Machine-learning estimates, not calculations

crystal	symmetry	system	functional	complex binding energy, Mn_Hf(0) + Li_i(+1) → Mn_Hf–Li_i(+1) [eV]
monoclinic HfO2	P21/c	Mn_Hf substitution next to interstitial Li	surrogate HSE06	0.37